ML estimates for real and hypothetical materials:

- Mg4ZrTe6 [Cc]: ML-r²SCAN+rVV10 estimated VBM–CBM gap 1.13 eV
- amorphous Ni57Nb43 oxide: ML-r²SCAN+rVV10 (remark: a learned potential made the glass) ΔE_f -2.34 eV/atom
- CsVTeO6 [Ima2]: ML-DFT (r2SCAN) E_f -1.89 eV/atom
- AlSc4N2(130) surface [Cmcm, #63]: an ML model of the study of adsorption in HSE06+D4 (starting from r²SCAN's structures) H adsorption energy (HSE06+D4) -1.38 eV
- Nd6NpO12 [Cm], at 300 K: ML-DFT (r2SCAN) isotope-pure lattice thermal conductivity (LTC) 4.8 W/(m K)
- Ga8Ba3Ge3Se22 [P21, #4]: ML-HSE06+D3 E_f -0.88 eV/atom
- Ir3Y2B [R-3m, #166]: ML-DFT (r2SCAN) ω_p 3.66 eV
- CuGa5Mg2Ge2Se12(112) surface [P21/c, #14]: ML-r²SCAN+rVV10 VBM depth below vacuum 5.30 eV
- amorphous Si80Al20 oxynitride with 51% N: ML-r²SCAN+rVV10 (remark: a learned potential made the glass) volumetric mass density 2.84 g cm⁻³
- YGeO3 [Cc]: ML-DFT (r2SCAN) average electron effective mass 1.48 mₑ
- IrMo [Pmma, #51], iridium–molybdenum anti-site defect pair, charge: 0: ML-DFT (r2SCAN) energy cost of swapping two nearby atoms 1.37 eV
- CoCuF3 [P21/m, #11]: ML-r²SCAN+U average electron effective mass 1.02 mₑ
- PuLi3O4 [I4/mmm, #139]: ML-r²SCAN+U estimated VBM–CBM gap 1.64 eV
- PdLa2S5(041) surface [Pbam, #55]: ML-r²SCAN+rVV10 vacuum work function 4.87 eV
- InZn2Sc2 [P4/mbm, #127]: ML-DFT (r2SCAN) compression modulus 82 GPa
- Zn0.75Mg0.25S0.4375Se0.5625/Ga0.5In0.5P heterojunction, pseudomorphic on GaAs0.5625P0.4375(001): ML-HSE06 + SOC (remark: this method failed a lab check) ΔE_c (In0.5Ga0.5P relative to Zn0.75Mg0.25S0.4375Se0.5625) -0.01 eV